Predictions of a model fitted to DFT:

C10H22Cl2CuN2O8Se2 [P-1] by ML-HSE06 hybrid DFT -> estimated VBM–CBM gap 3.8 eV